{"formula": "IrSi₂P₄ (1 0 2) surface", "sg": "#4", "xc": "ML-DFT-r2SCAN", "surface energy [J/m2]": 1.10}
{"formula": "CaAl2O4", "sg": "P-31m", "case": "(2-1-12) surface", "xc": "ML-DFT-r2SCAN", "surface energy [J/m2]": 1.32}
{"formula": "Th₄AlSb (21-30) surface", "sg": "#187", "xc": "ML-DFT-r2SCAN", "surface energy [J/m2]": 1.17}
{"formula": "Hf₅Rh₂B₁₂ (01-18) surface", "sg": "#166", "xc": "ML-DFT-r2SCAN", "surface energy [J/m2]": 2.51}